Crystal; Theory; Remark; Estimated optical gap E_opt from Tauc extrapolation [eV]
amorphous Zr oxynitride with 71% N; ML-r2SCAN with HSE06's shift; "a learned potential made the glass; this method failed a lab check"; 2.71
a-Si₀.₆Al₀.₂₇Zn₀.₁₃O₁.₇₃₅; ML-r2SCAN with HSE06's shift; "a learned potential made the glass; this method failed a lab check"; 5.42
a-Si₀.₈₁B₀.₁₉OxNy (N/(N+O) = 0.63); ML-r2SCAN with HSE06's shift; "a learned potential made the glass; this method failed a lab check"; 4.80
a-Al₀.₄₉Zr₀.₂₈Pb₀.₁₆P₀.₀₇O₁.₆₃; ML-r2SCAN with HSE06's shift; "a learned potential made the glass; this method failed a lab check"; 4.59
a-Ir₁₂Se₇₇Te₁₁; ML-r2SCAN with HSE06's shift; "a learned potential made the glass; this method failed a lab check"; 1.20
amorphous Si75K17Zr8 oxide; ML-r2SCAN with HSE06's shift; "a learned potential made the glass; this method failed a lab check"; 6.02
a-Zr₀.₄₉La₀.₃Hf₀.₂₁O₁.₈₅; ML-r2SCAN with HSE06's shift; "a learned potential made the glass; this method failed a lab check"; 5.24
a-Sn₀.₈₁Nb₀.₁₉O₂.₀₉₅; ML-r2SCAN with HSE06's shift; "a learned potential made the glass; this method failed a lab check"; 3.05